ML-r2SCAN predicts that IrAsTe [Amm2, No. 38] has a bulk modulus of 141 GPa.
ML-r2SCAN+rVV10 predicts that SrPbSe2 [I41/amd] has a bulk modulus of 49.0 GPa.
ML-r2SCAN+rVV10 gives Na2HfTi3O9 [P63/m, No. 176] a bulk modulus of 73 GPa.
ML-r2SCAN predicts that ZnTa2O5 [P21/c, No. 14] has a bulk modulus of 179 GPa.
ML-r2SCAN predicts that Zr3RhSbAl2Ge2 [Amm2, No. 38] has a bulk modulus of 129 GPa.
ML-r2SCAN+U gives Mg24Zn4CrV3S32 [I4/mmm] a bulk modulus of 81 GPa.
ML-r2SCAN predicts that ZrNiP [P63/mmc, No. 194] has a bulk modulus of 188 GPa.
ML-r2SCAN gives Nb2CoRh5 [Amm2, No. 38] a bulk modulus of 255 GPa.
ML-r2SCAN gives LiAg3GeTe3 [Cc] a bulk modulus of 38.2 GPa.
ML-r2SCAN predicts that Mn2Nb4CoB4Ir [Pmn21, No. 31] has a bulk modulus of 242 GPa.
ML-r2SCAN+rVV10 gives K8PbSnTe6 [I4/m] a bulk modulus of 17.1 GPa.
ML-r2SCAN+rVV10 predicts that BaCa2MnMo2O11 [Pna21] has a bulk modulus of 111 GPa.
ML-r2SCAN+U gives Bi2Ni2O5 [P21212, No. 18] a bulk modulus of 80 GPa.
ML-r2SCAN predicts that LaNi2SnRh3 [C2/c, No. 15] has a bulk modulus of 156 GPa.
ML-r2SCAN gives Rb2Tl2W5Se20 [P21, No. 4] a bulk modulus of 17.7 GPa.
ML-r2SCAN+U+rVV10 predicts that Ag2CuMnO4 [C2/m, No. 12] has a bulk modulus of 137 GPa.